Note: every value here is a machine-learned estimate of the named method's result; none was calculated or measured. Some random noise has been added.

In the surrogate r2SCAN description of In at a site normally held by Si at the interface between TiSi and SiGe(001) (remark: an idealized interface), the segregation energy (negative when the best interface site is more stable than a site inside the semiconductor) is -1.1 eV.
The relaxed adhesion energy (work per area to split the interface, minimized over which surface keeps the impurity) obtained with surrogate r2SCAN for an overlayer of Sb(0001) on Nb-ended NbB2(0001) (aluminium diboride structure) with Mn at 1.29 monolayer coverage at the buried interface (remark: not checked against measurements) is 2.9 J/m2.
Estimated dopant segregation energy (best interface site relative to the semiconductor interior, negative if the interface is preferred) for a substitutional C atom at the interface that SiGe(110) forms with Y2Au (remark: an idealized interface) (surrogate r2SCAN): -0.94 eV.
Surrogate HSE06 binding energy (energy released when two neutral defects form a neutral pair) for the first-neighbour pair formed by a single Fe atom replacing Si and Mo substituting for Si in Si2N2O: 2.37 eV.
As for one W atom in an interstitial position trapped by a vacancy decorated with one B on adjacent substitutional sites in silicon (remark: all defects neutral), the incremental interstitial binding energy with surrogate HSE06 comes out at about 4.1 eV.
Result for the nearest-neighbour pair of an interstitial Ru atom and the Bi-on-Si substitution in SiGe, ordered as zinc blende (the real alloy is random), surrogate HSE06 level, pair binding strength (energy by which the neutral pair lies below its separate neutral constituents): about 0.08 eV.
For the TiPdGe/Si(001) interface with an interstitial H atom (remark: an idealized interface), we find the surrogate r2SCAN segregation energy (energy change on moving the dopant from inside the semiconductor to its most stable interface site) to be -0.3 eV.
The relaxed film-substrate work of separation that surrogate r2SCAN+rVV10 assigns to Bi(0001) on Mo-ended cubic perovskite-type SrMoO3(001) with 1.4e15 O atoms per square centimetre trapped beneath the film (remark: this method has passed no lab check, and failed one on pairs that react) is 1.2 J/m2.
For an interface holding a sheet density of 1.1e15 S atoms per cm² between Sb(0001) and ruthenium diboride-type RuB2(110) (remark: this method has passed no lab check, and failed one on pairs that react), the surrogate r2SCAN+rVV10 relaxed work of adhesion is 0.3 J/m².
With exchange and correlation described by surrogate HSE06, the neutral-pair binding energy for P at a site normally held by Ti and an extra Li atom between lattice sites on neighbouring sites in SrTiO3 is about 0.88 eV.
Surrogate r2SCAN+rVV10 predicts the work of separation for the Fe(110)-on-MnP-type NiGe(011) interface carrying H at 6.5 atoms per nm² (remark: this method has passed no lab check, and failed one on pairs that react) to be 2.59 J/m².
Using surrogate HSE06, we find that the binding energy (neutral pair relative to its separate neutral parts, positive if bound) for orthorhombic Si2N2O with Se at a site normally held by O sitting right next to Pt occupying one N site is about 0.0 eV.
